non-crystalline Si–Y–Ti–O (24.7 at.% Si, 8.3 at.% Y, 1.7 at.% Ti and 65.3 at.% O) | ML-r²SCAN (remark: a learned potential made the glass) | energy of formation per atom: -3.13 eV/atom
Ti2In5 on AlN(000-1) | ML-r2SCAN with HSE06 band edges (remark: this method failed a lab check) | electron barrier height: 2.26 eV
triclinic C₁₅H₁₂Br₂O₃ (space group No. 2) | ML-r2SCAN+rVV10 | hole eff. mass: 8.1 m0
orthorhombic NaV₃CuF₁₈ (space group No. 25) | ML-r2SCAN+U and HSE06 | ε_s: 6.09
a-CoNiGe (atomic ratio Co:Ni:Ge = 89:6:5) | ML-r²SCAN (remark: a learned potential made the glass) | ΔE_form: 0.09 eV/atom
monoclinic LiTa₃O₈(110)/orthorhombic yttrium orthoaluminate (001) junction | ML-r2SCAN+rVV10 (remark: this method failed a lab check) | ideal work of separation: 2.15 J/m²
RhTe2 on GaP(001) | ML-r2SCAN with HSE06 band edges (remark: this method failed a lab check) | electron barrier height: 1.36 eV
tetragonal HgBe₄Te₅ (space group No. 82), temperature: 300 K | ML-r2SCAN+rVV10 | lattice contribution to thermal conductivity in the isotopically pure limit: 6.1 W m⁻¹ K⁻¹